# Values estimated by a neural network for real and hypothetical materials (not calculations)

Compound & Symmetry & System & Method & Remark & Result \\
\hline
amorphous Ni35Nb34Te31 oxide & - & - & ML-r2SCAN & a learned potential made the glass & static relative permittivity ε$_r$ 20 \\
(101) monoclinic Hf$_3$O$_4$ surface & P2/m & - & ML-r2SCAN & - & WF 3.1 eV \\
(10$\bar{1}$1) rhombohedral Tm$_2$Zn$_{17}$ surface & R$\bar{3}$m & - & ML-r2SCAN & - & surface energy σ 1.3 J m⁻² \\
MgNb4Sn4Pd3 & Cmcm & (031) surface & ML-r2SCAN & - & WF 4.3 eV \\
triclinic C$_{10}$H$_{14}$N$_2$O$_3$ & P$\bar{1}$ & - & ML-r²SCAN+rVV10 & - & effective mass of a hole (m*$_h$) 9 m_e \\
rhombohedral YMo(BO$_3$)$_2$ & R$\bar{3}$ & one oxygen and one boron atom with their lattice sites swapped, charge: 0 & ML-r2SCAN & - & antisite pair formation energy (nearby sites) 8.4 eV \\
Cu (111)–single-layer ZrS$_2$ interface & - & - & ML-r²SCAN+rVV10 with HSE06 band edges & this method failed a lab check & n-SBH 0.3 eV \\
triclinic CuC$_3$N$_3$H$_4$Br & P$\bar{1}$ & $\mathrm{V_{N}}$ defect & ML-DD-RSH-CAM & further charges may be stable & (+/0) donor level above the valence band 2.0 eV \\
Sr2Hf7O16 & R-3 & interstitial H, in the growth that favours it most & ML-r²SCAN with HSE06 band edges & further charges may be stable & formation energy for E$_F$ in the middle of the band gap 1.1 eV \\
monoclinic ZnGeAsP & Cc & $\mathrm{Al_{Zn}}$ defect, in the growth regime where the defect forms most readily & ML-r²SCAN with HSE06 band edges & further charges may be stable & formation energy for E$_F$ in the middle of the band gap 0.6 eV \\
YNi$_3$ in contact with InP (110) & - & - & ML-r2SCAN & - & interface energy -0.6 J m⁻² \\
AgTaO3/SrZr0.75Ti0.25O3 on PbHfO3(001) & - & - & an ML model of a dielectric-dependent hybrid+SOC & this method failed a lab check & CBO (SrZr$_{0.75}$Ti$_{0.25}$O$_3$ relative to AgTaO$_3$) 0.7 eV \\